Surrogate-model predictions

Pm-3m TmAu(111) on Pmc21 ScAlN2(100) [wurtzite (11-20)] / ML-estimated r2SCAN+rVV10 (remark: this method failed a lab check: work of separation) / work of separation 1.97 J/m²
orthorhombic Nb3B4 (001)/rhombohedral Y6WO12 (01-12) junction / ML-estimated r2SCAN+rVV10 (remark: this method failed a lab check: work of separation) / work of separation 1.94 J/m²
orthorhombic NiGe (001)/rhombohedral Sb (0001) junction / ML-estimated r2SCAN+rVV10 / work of separation 0.92 J/m²
cubic Ni3Ge (111)/hexagonal Ta5N6 (0001) junction / ML-estimated r2SCAN+rVV10 / work of separation 3.09 J/m²
hexagonal Ti2GaC (0001)/triclinic Nb2Se9 (010) junction / ML-estimated r2SCAN+rVV10 (remark: this method failed a lab check: work of separation) / work of separation 3.76 J/m²
D88 Ti5Si3 (0001)/body-centered cubic Mo (110) junction / ML-estimated r2SCAN+rVV10 / work of separation 4.35 J/m²
rhombohedral Ba3Nb2O8 (0001)/columbite-type CaNb2O6 (100) junction / ML-estimated r2SCAN+rVV10 / work of separation 1.46 J/m²
Pu2C3-type Y2C3 (100)/cubic NbO (100) junction / ML-estimated r2SCAN+rVV10 / work of separation 2.56 J/m²
Re (0001)/LaPO4 (010) / ML-estimated r2SCAN+rVV10 (remark: this method failed a lab check: a work of adhesion's change between two substrates) / work of separation 0.64 J/m²
Pnma CoB(001) on Fddd Ag2SO4(001) / ML-estimated r2SCAN+rVV10 (remark: this method failed a lab check: work of separation) / work of separation 1.97 J/m²
I4/mcm CuAl2(110) on Im-3m Ta(110) / ML-estimated r2SCAN+rVV10 / work of separation 3.88 J/m²
hexagonal MoTe2 (0001)/orthorhombic LaOS (201) junction / ML-estimated r2SCAN+rVV10 / work of separation 0.34 J/m²